These calculated values have been blurred a little, so none is exact.

Applied to PdS2 on HfSSe (remark: this method failed a lab check: barrier for holes), approximate r2SCAN+rVV10 with HSE06 band edges gives the hole barrier from the lower sheet into the upper as 0.07 eV.
Evaluating the valence offset (film less substrate) for the SiC(110) [F4̄3m]/Y₂O₃(110) heterojunction with approximate r2SCAN+rVV10 with HSE06 band edges gives 2.16 eV.
Using approximate r2SCAN meta-GGA, we find that the segregation energy (from the interior of Al0.25Ga0.75As) for Fe incorporated on Al or Ga sites at the Al₀.₂₅Ga₀.₇₅As/GaAs(001) heterojunction interface (1.56 x 10^14 cm^-2) is about 0.1 eV.
With exchange and correlation described by approximate HSE06+SOC, the hole barrier from the first layer into the second for an In₀.₆₈₇₅Al₀.₁₈₇₅Ga₀.₁₂₅P/In₀.₆₈₇₅Ga₀.₃₁₂₅As₀.₅₆₂₅P₀.₄₃₇₅ heterostructure on InP(001) is about -0.22 eV.
Approximate r2SCAN meta-GGA lowest energy found relative to the nearest pair (charge +3, 4.78 Å apart) for the Hf(In)–V(O) complex in bixbyite indium(III) oxide (Ia3̄, No. 206): -0.4 eV.
The approximate r2SCAN meta-GGA data give the energy relative to the main interface site (in place of Ga, in the third atomic layer of GaN) for B incorporated on Ga or In sites at the In₀.₂₅Ga₀.₇₅N/GaN(0001) heterojunction interface (2.85 x 10^14 cm^-2) as 0.66 eV.
